# Properties predicted by machine learning (not first-principles results)

LaScGa$_2$ (P6$_3$/m) / ML-r²SCAN / interband ε2 (1 eV) 34.6
LaCu$_2$Al (P6$_3$/mmc) / ML-r²SCAN / interband ε2 (1 eV) 29.3
Mg$_6$PdGa (P4/mmm) / ML-r²SCAN / interband ε2 (1 eV) 50.3
Hf$_3$Sb$_2$ (I4/mmm) / ML-r²SCAN / interband ε2 (1 eV) 26.5
Ba$_3$ZnGa$_3$Si$_4$Ir$_2$ (P31m) / ML-r²SCAN / interband ε2 (1 eV) 26.3
Ir3Se2 (Pnma) / ML-r²SCAN / interband ε2 (1 eV) 25.8
CaYSb$_4$ (C2) / ML-r²SCAN / interband ε2 (1 eV) 21.4
Ba$_2$GeBiN (P1) / ML-r²SCAN+rVV10 / interband ε2 (1 eV) 5.58